Estimated by a model fitted to DFT

We ran surrogate r2SCAN+rVV10 on Sm (0001) covered by hexagonal NbN (10-11) and found that its ideal work of separation (W_sep) is 3.08 J/m². We ran surrogate r2SCAN+rVV10 on LaCrO3 (001) covered by PrPt2 (110) (remark: this method failed a lab check: work of separation) and found that its ideal work of separation (W_sep) is 2.46 J/m².